Estimated by a model fitted to DFT

Formula; Method; Remark; Separation work [J m⁻²]
Al(001)/HfO₂(100) (polar orthorhombic hafnia structure) stack; ML-predicted r2SCAN+rVV10; this method failed a lab check: a work of adhesion's change between two substrates; 1.14